Machine-learning estimates, not calculations

Calculations on Mg in place of one Si atom next to substitutional Te on the C sublattice in 4H-SiC with ML-predicted HSE06 (remark: shallow levels aren't counted) yield a transition level for +2/+1 relative to the VBM of 0.32 eV.

With estimated HSE06, we obtain for interstitial Li next to interstitial Ni in α-Al2O3 (remark: shallow levels aren't counted) a transition level above valence band (0/-1) of 7.47 eV.

Calculations on the Nb-on-Hf substitution next to one Cu atom in an interstitial position in monoclinic HfO2 [P21/c] with ML-predicted HSE06 (remark: shallow levels aren't counted) yield a (+3/+2) level measured from the valence band maximum of 2.08 eV.

Calculations on a complex of gallium in place of one zirconium atom and a manganese interstitial in monoclinic ZrO2 with surrogate HSE06 (remark: shallow levels aren't counted) yield a position of the +3/+2 level above the VBM of 1.52 eV.